Crystal  Functional  Remark  Work of separation [J m-2]
ilmenite-type CaSnO3(0001)/cubic RuTe2(100) interface  ML-r²SCAN+rVV10  this method failed a lab check  0.37
InSe(0001) (P6_3/mmc)/face-centered cubic Pt(111) interface  ML-r²SCAN+rVV10  this method failed a lab check  1.09
orthorhombic Ag2GeS3(010)/hexagonal Ru(0001) interface  ML-r²SCAN+rVV10  this method failed a lab check  2.46
orthorhombic LiC(101)/monoclinic NbAs2(10-1) interface, fit 2  ML-r²SCAN+rVV10  this method failed a lab check  0.48
tetragonal BaAu2O4(110)/cubic C(111) interface  ML-r²SCAN+rVV10  this method failed a lab check  3.54
trigonal SiTe2(01-11)/hexagonal Ru2B3(10-12) interface  ML-r²SCAN+rVV10  this method failed a lab check  2.06
NaCl-type NaI(110)/trigonal PtS2(0001) interface  ML-r²SCAN+rVV10  this method failed a lab check  0.22
lorándite TlAsS2(001)/rhombohedral MoS2(0001) interface  ML-r²SCAN+rVV10  this method failed a lab check  0.28
CsCl-type TiRe(110)/triclinic HfZrO4(001) [baddeleyite (001)] interface, fit 2  ML-r²SCAN+rVV10  this method failed a lab check  2.51
cubic CoSi2(110)/zinc-blende BN(110) interface  ML-r²SCAN+rVV10  this method failed a lab check  1.41
trigonal MgCl2(0001)/tetragonal SnF4(001) interface  ML-r²SCAN+rVV10  this method failed a lab check  0.12
Pnma NiGe(001) on P63mc AlN(10-10)  ML-r²SCAN+rVV10  this method failed a lab check  2.01
cubic AgBr(100)/orthorhombic BiNbO4(100) interface  ML-r²SCAN+rVV10  this method failed a lab check  0.57
cubic TiN(100)/tetragonal BaHI(001) interface  ML-r²SCAN+rVV10  this method failed a lab check  0.32
tetragonal Ti5Te4(100)/tetragonal Ni2B(211) interface  ML-r²SCAN+rVV10  this method failed a lab check  1.65
P4/ncc Sr3SiO5(110) on P63/mmc InGaO3(0001)  ML-r²SCAN+rVV10  this method failed a lab check  1.54
α-Co2Si(001)/trigonal GaAsO4(0001) interface, fit 3  ML-r²SCAN+rVV10  this method failed a lab check  1.69
I4/mmm Pt2Si(101) on I4/mcm W2B(001)  ML-r²SCAN+rVV10  this method failed a lab check  4.14
Pm-3m ScRh3(100) on Pnma MoO3(100)  ML-r²SCAN+rVV10  this method failed a lab check  2.20
R-3m KLaTe2(10-11) on P-4m2 Si3Ge(210) [diamond structure (310)]  ML-r²SCAN+rVV10  this method failed a lab check  0.83
chalcopyrite CuAlTe2(001)/cubic ScPtSb(110) interface  ML-r²SCAN+rVV10  this method failed a lab check  1.25
Pm-3m ScAl3(100) on Fm-3m Pt(100), fit 4  ML-r²SCAN+rVV10  this method failed a lab check  5.69
tetragonal MnIr(110)/rhombohedral LaSb5O12(10-14) interface  ML-r²SCAN+rVV10  this method failed a lab check  2.12
H-phase Ti2AlN(0001)/hexagonal ZnO(10-10) interface, fit 2  ML-r²SCAN+rVV10  this method failed a lab check  3.45